Estimated by a model fitted to DFT

Task: estimate the ML-r2SCAN+rVV10 result for Pnma Cr3C2(001) on I41md NbAs(103).
Answer: work of separation 3.36 J/m²

Task: estimate the ML-r2SCAN+rVV10 result for the SrMg2Bi2 (0001)/RbSmO2 (0001) interface.
Answer: work of separation 0.23 J/m²

Task: estimate the ML-r2SCAN+rVV10 result for the TiSe2 (0001)/LaCuO3 (11-20) interface.
Answer: work of separation 0.38 J/m²

Task: estimate the ML-r2SCAN+rVV10 result for P63/mmc Hf(0001) on P3121 B2O3(01-11) (remark: this method failed a lab check: work of separation).
Answer: work of separation 1.2 J/m²

Task: estimate the ML-r2SCAN+rVV10 result for F-43m HoNiSb(110) on F-43m CdTe(100).
Answer: work of separation 1.03 J/m²

Q: What does ML-r2SCAN+rVV10 give for the AlB2 (10-11)/ZnTiO3 (0001) interface (remark: this method failed a lab check: work of separation)?
A: The work of separation is 1.31 J/m².

Task: estimate the ML-r2SCAN+rVV10 result for the Ba3SnO (100)/Nd2O2Se (01-11) interface (remark: this method failed a lab check: work of separation).
Answer: work of separation 0.98 J/m²

Task: estimate the ML-r2SCAN+rVV10 result for Cmc21 WP2(010) on P63/mmc NiSb(10-10).
Answer: work of separation 1.76 J/m²

Q: What does ML-r2SCAN+rVV10 give for P-31m Ta2N(0001) on Pmmn Ag3Sn(100)?
A: The work of separation is 3.46 J/m².

Task: estimate the ML-r2SCAN+rVV10 result for the ZnIn2Se4 (001)/MgGeAs2 (100) interface.
Answer: work of separation 1.62 J/m²

Q: What does ML-r2SCAN+rVV10 give for the Zr (0001)/MgF2 (101) (rutile structure) interface (remark: this method failed a lab check: a work of adhesion's change between two substrates)?
A: The work of separation is 1.17 J/m².

Q: What does ML-r2SCAN+rVV10 give for Fm-3m LaN(100) on Pnma BaCO3(101)?
A: The work of separation is 0.69 J/m².

Task: estimate the ML-r2SCAN+rVV10 result for the Ta3Al2C (110)/LaPd3 (110) interface.
Answer: work of separation 4.41 J/m²

Q: What does ML-r2SCAN+rVV10 give for the Ba2Nb5O9 (001)/hexagonal YSi2 (10-11) interface?
A: The work of separation is 0.93 J/m².

Q: What does ML-r2SCAN+rVV10 give for the hexagonal NbN (10-11)/V2MoO8 (010) interface (remark: this method failed a lab check: work of separation)?
A: The work of separation is 4.15 J/m².

Task: estimate the ML-r2SCAN+rVV10 result for the Tl (0001)/HgIn (11-20) interface.
Answer: work of separation 0.93 J/m²

Q: What does ML-r2SCAN+rVV10 give for the TiSi2 (021) (Cmcm)/LuPd (110) interface?
A: The work of separation is 2.8 J/m².

Task: estimate the ML-r2SCAN+rVV10 result for the Sc4C3 (100)/t-HfO2 (001) interface.
Answer: work of separation 1.99 J/m²

Q: What does ML-r2SCAN+rVV10 give for the Gd3BiO3 (100)/Ba2Bi2O5 (100) interface?
A: The work of separation is 1.12 J/m².

Task: estimate the ML-r2SCAN+rVV10 result for Pnma HfSi(001) on P-6m2 WC(10-10).
Answer: work of separation 3.26 J/m²

Task: estimate the ML-r2SCAN+rVV10 result for the Cr (110)/Th2N2Te (103) interface (remark: this method failed a lab check: work of separation).
Answer: work of separation 1.95 J/m²

Q: What does ML-r2SCAN+rVV10 give for Pm-3m NdCd(110) on Pnnm InS(010) (remark: this method failed a lab check: work of separation)?
A: The work of separation is 1.97 J/m².

Q: What does ML-r2SCAN+rVV10 give for the Li3P (10-10)/FeGa3 (111) interface?
A: The work of separation is 1.22 J/m².

Q: What does ML-r2SCAN+rVV10 give for the body-centered cubic W (111)/KrF2 (101) interface (remark: this method failed a lab check: work of separation)?
A: The work of separation is 5.42 J/m².